TlCeAs2S7 (space group P21/c) | ML-r²SCAN+rVV10 | valence-band separation E_v1 − E_v2 within the VBM spin channel: 0.002 eV
RbNiScF6 (space group Imma) | ML-r²SCAN+U | valence-band separation E_v1 − E_v2 within the VBM spin channel: 0.105 eV
CrNbO4 (space group Pnc2) | ML-r²SCAN+U | valence-band separation E_v1 − E_v2 within the VBM spin channel: 0.085 eV
CoAlSc4S8 (space group F-43m) | ML-r²SCAN | valence-band separation E_v1 − E_v2 within the VBM spin channel: 0.047 eV